Estimates for ideal, clean interfaces

compound	functional	remark	work of separation [J/m²]
I4/mmm NbPd3(101) on Cc Cu2SiS3(010)	surrogate r2SCAN+rVV10	this method failed a lab check: work of separation	2.6
La(001)/MoO2(100) (tugarinovite type)	surrogate r2SCAN+rVV10	this method has passed no lab check, and failed one on pairs that react	2.9
hexagonal Nb2GaC(10-10)/tetragonal TbPO4(100) junction	surrogate r2SCAN+rVV10	this method failed a lab check: work of separation	0.8
P-62m Pd2Ge(10-10) on I4/mmm TiAl3(101)	surrogate r2SCAN+rVV10	-	3.5
hexagonal Ti5Si3(10-10)/tetragonal CuBS2(101) junction	surrogate r2SCAN+rVV10	this method failed a lab check: work of separation	2.8
I4/mcm W2B(101) on Pnma Cr3C2(001)	surrogate r2SCAN+rVV10	-	5.3